1. cubic InMg3NaTe5 (space group No. 198): ML-DFT-r2SCAN electronic dielectric permittivity εel (r2SCAN meta-GGA) 5.60
2. α-elemental tantalum, isolated Ti impurity: ML-DFT-r2SCAN dissolution energy from the elemental solute 0.30 eV